Estimates, from a fitted model

Each compound, then its ML-estimated thermal conductivity [W/mK]
Y₀.₀₄Zr₁.₀₈Sb₀.₉Ir₀.₉₈ 6.5
Zn₀.₉Co₂.₁As₂ 14
AgGaTeO 2.0
Ge₀.₄Sn₀.₆ 9
Li3YbAs2 3.2
Mo₂Sb 17
ErTeSb 11
Cu₃NbS₃Se 3.0
NiSiTe₃ 1.8
Na₃TeO₄F 2.2
TlEuAsS₃ 0.73
Cs₃P 0.49
Ba₂BeBi₂Se₄F₄ 0.76
Na₀.₉₉Cs₀.₀₁F 13
NaTlTe (Pnma) 0.51
HfNi₂P₂ 20
CdSiSb2 4.7
MnBr₃ (manganese(III) bromide) 1.2
SrSn0.95Zr0.05GeO5 (C2/c) 2.7
TeF₆ (tellurium(VI) fluoride) 1.9
La₄Ca₄Mo₆O₂₅Cl₆ 1.9
LaHo₅S₈ 2.8
Y2CdH6F2 2.0
LiB6 48
LuMo6S3.2Se4.8 1.5
LiBeBi 8
V₀.₇Bi₀.₃O₂ 1.8
IF₃ (iodine(III) fluoride) 1.1
SiAg2S3 0.27
V₀.₉₄Cr₀.₀₆ 28
KPr(WO₄)₂ 2.5